Surrogate-model predictions

Fm-3m TbTe(100) on P6/mmm NdGa2(10-12) was studied in ML-estimated r²SCAN+rVV10, where its work of separation equals 1.55 J/m^2. Within ML-estimated r²SCAN+rVV10, Ge(111) on a BaCl2(001) substrate is found to have a work of separation of 0.46 J/m^2. Within ML-estimated r²SCAN+rVV10, P4/mmm MnPt(110) on R-3m Bi2Se3(0001) (remark: this method failed a lab check: work of separation) is found to have a work of separation of 1.14 J/m^2. Within ML-estimated r²SCAN+rVV10, I4/mmm Ba2ZrO4(001) on Pm-3m Mg3NF3(100) is found to have a work of separation of 2.09 J/m^2. Within ML-estimated r²SCAN+rVV10, Co2AlSi2(11-20) on a TiAl3(101) substrate is found to have a work of separation of 3.22 J/m^2. LaMg(100) on a Zn(0001) substrate was studied in ML-estimated r²SCAN+rVV10, where its work of separation equals 2.24 J/m^2. Within ML-estimated r²SCAN+rVV10, Zr2Ni(110) on an Er(0001) substrate is found to have a work of separation of 3.04 J/m^2. P3121 IrGe4(10-11) on Pm-3m YbIn(110) was studied in ML-estimated r²SCAN+rVV10, where its work of separation equals 1.89 J/m^2.